This document contains no calculations or measurements, only machine-learned estimates of what each named method would give. Some random noise has been added.

ML-predicted HSE06 binding energy of the complex (positive means attraction) for neutral defects for the Na_Ge-Ni_i complex in zinc blende SiGe (#216, alloy in an ordered configuration): 2.37 eV.
In this work, the overall binding energy for a vacancy with two Sn and one N on neighbouring lattice sites in diamond-cubic Ge (Fd-3m) (remark: all defects neutral) at the ML-predicted HSE06 level is 2.9 eV.
As for the defect in diamond cubic elemental silicon (Fd-3m, #227) made by adding an interstitial Ag atom to a dopant-vacancy complex of composition Mg2V, the trap binding energy (last interstitial only, all species neutral, positive if trapped) with ML-predicted HSE06 comes out at about 3.1 eV.
According to ML-predicted r2SCAN+rVV10, the relaxed film-substrate work of separation for the Sb(0001)/ζ-Fe2N-type W$_{2}$C(111) interface with 10.2 B atoms per square nanometre (remark: this method has passed no lab check, and failed one on pairs that react) equals about 1.3 J m-2.
What does ML-predicted HSE06 give for the binding energy of the complex for neutral defects (> 0 is attractive) of the Li-Sc pair (Li_Zn–Sc_i) in zinc blende ZnS (F-43m)? 4.19 eV.
Within ML-predicted r2SCAN+rVV10, the relaxed separation work for the CuZn(110)/C40-type TaSi$_{2}$(11-21) stack with a sheet density of 1.3e15 N atoms per cm² between the layers (remark: this method has passed no lab check, and failed one on pairs that react) comes to 1.2 J m-2.
This section concerns one Na atom in an interstitial position at the interface between TaIr$_{3}$ (relaxed from COD 1538001) and Si(100) (remark: an idealized interface), whose bulk-to-interface segregation energy in ML-predicted r2SCAN is -0.7 eV.
In ML-predicted r2SCAN, the interface segregation energy (referenced to the dopant inside the semiconductor, negative if the best interface site attracts it) associated with Sn on the Si sublattice in the interfacial region of ZrGe/SiGe(100) (remark: an idealized interface) is about -0.7 eV.
For $\mathrm{Fe_{i}}$–$\mathrm{S_{Si}}$ in zincblende SiGe (ordered alloy), the ML-predicted HSE06 binding energy (positive if they attract) (between neutral defects) is 0.74 eV.
Our ML-predicted HSE06 estimate of the Eb (positive = bound) for neutral defects for Cl incorporated on the C sublattice next to interstitial H in 3C-SiC is about 1.1 eV.
The predicted E_bind for neutral defects (energy released on pairing) for the Ag_{Si}–W_{i} complex in zinc-blende Si0.5Ge0.5 (alloy with ordered site occupancy), using ML-predicted HSE06, is about 1.29 eV.
